Estimated by a model fitted to DFT

According to surrogate HSE06 hybrid DFT, a complex of lithium substituting for hafnium and magnesium substituting for hafnium in HfO2 (space group Pca2_1) has a binding energy (positive if they attract) (Li_Hf(-1) + Mg_Hf(-2) → Li_Hf–Mg_Hf(-3)) of 0.44 eV.